formula, space group, method, result
FeHf5Cu4, P4/mmm, ML-r2SCAN meta-GGA, daylight transmission at 10 nm thickness 31.5 %
HfTi2O6, P-31m, ML-r2SCAN meta-GGA, phonon cutoff frequency 784 cm⁻¹